Read every value below as a machine-learned estimate of what the stated method would give, not as a calculation or measurement. Some random noise has been added.

In the case of interstitial Li bound to a vacancy with two Zn on neighbouring lattice sites in Si (Fd-3m), the trap binding energy (last interstitial only, all species neutral, positive if trapped) from estimated HSE06 is 1.9 eV.
Our estimated r2SCAN estimate of the relaxed film-substrate work of separation for rock salt-type ZrN(110) covered first with an amount of B equivalent to 1/3 ML and then with Cu(111) (remark: not checked against measurements) is 2.5 J/m2.
The estimated r2SCAN functional places the segregation energy (energy change on moving the dopant from inside the semiconductor to its most stable interface site) for a single Nb interstitial at the interface between RhSi and Ge(001) (remark: an idealized interface) at -3.05 eV.
For reference, the estimated HSE06 pairing energy (isolated neutral defects minus neutral pair, positive if bound) for a single Cu adatom directly beside substitutional Ta on the W site in monolayer WS2 is 1.7 eV.
Density functional theory with estimated HSE06 puts the pairwise binding energy for a defect pair in Y2O3 with one Pt atom in an interstitial position next to Nb substituting for Y (remark: all defects neutral) at 1.7 eV.
The short answer is that the estimated r2SCAN minimum segregation energy (interface minus semiconductor interior, at the most favourable site) for the Zr_i defect at the interface that Si(001) forms with BaSi6 (remark: an idealized interface) is -1.3 eV.
Question: For the Pt(111)/GeO2(110) (rutile structure) boundary decorated with 12.6 atoms of B per square nanometre (remark: this method failed a lab check: a work of adhesion's change between two substrates), what is the work of separation in estimated r2SCAN+rVV10? Answer: 1.6 J/m².
Estimated HSE06 | Au substituting for C adjacent to the S_C substitutional defect in C (Fd-3m) | defect binding energy (pair and separate parts all uncharged, positive means bound) | about 3.43 eV
Note on a single Sc interstitial sitting between the TiAl3 film and the Si(111) surface (remark: an idealized interface): solute segregation energy (energy with the dopant at its preferred interface site less that with it in the semiconductor) with estimated r2SCAN is -2.0 eV.
The pair stabilization energy (energy saved by combining two neutral defects into a neutral complex) that estimated HSE06 assigns to an extra Cl atom between lattice sites next to Se substituting for O in bixbyite In2O3 is about 1.1 eV.
Turning to a single Mo atom replacing W directly beside one In atom in place of a host W atom in bulk 2H-WSe2, the estimated HSE06 binding energy (cost of moving the two defects far apart, all species neutral) amounts to about 0.7 eV.
Note on P on the B sublattice adjacent to Pt substituting for B in BAs: binding energy (cost of moving the two defects far apart, all species neutral) with estimated HSE06 is about 0.70 eV.
According to estimated r2SCAN+rVV10, the interfacial work of separation (both surfaces relaxed, impurity retained by the one that binds it more strongly) for W(110) bonded to SrO-ended SrTiO3(001) (cubic perovskite structure) with H at 3.3 atoms per nm² in between (remark: this method failed a lab check: a work of adhesion's change between two substrates) equals about 1.0 J/m².
With estimated r2SCAN, the energy of segregation (dopant at the optimal interface site minus dopant in the semiconductor) for P on the Si sublattice at the SiGe(001) face beneath a layer of Ir2Si (Co2Si type) (remark: an idealized interface) is -0.62 eV.
For the binding energy (drop in energy from two distant neutral defects to one neutral pair) for the nearest-neighbour pair of an extra Ru atom between lattice sites and Na on a host lattice site in silicon, the estimated HSE06 value is 2.6 eV.
